Surrogate-model predictions.

YRh₂GaGe (R3̄m, #166); ML-r²SCAN (remark: probably metallic, and in good metals electrons carry most of the heat); κ_min 0.790 W/(m K)
MgCa₇ (Fm3̄m, #225); ML-r²SCAN; stiffness matrix element C12 15 GPa
Pt₃Nb₂Mo₂ (R3̄m, #166); ML-r²SCAN; stiffness matrix element C13 171 GPa
Li2GaAlSe4 (I-4), (102) surface; ML-r2SCAN+rVV10; E − E_VBM of occupied surface states 0.461 eV
In₀.₁₂₅Al₀.₁₂₅Ga₀.₇₅Sb/Ga₀.₇₅In₀.₂₅Sb heterojunction, (110) orientation, at the in-plane lattice constant of GaSb; ML-HSE06 with spin–orbit coupling; estimated band gap E_g of the second layer 0.414 eV
Ca₇Mg₃Be₂Bi₆Sb₂ (P1̄, #2); ML-r2SCAN+rVV10; vibrational free energy at 1000 K -438 meV per atom
Sr₂Ga₂Sn₃ (C2/m, #12); ML-r²SCAN; real permittivity ε′ at 633 nm -0.8
BaCaMn₂F₈ (P6₃mc, #186); ML-r2SCAN+U; average sound velocity 2.58 km s⁻¹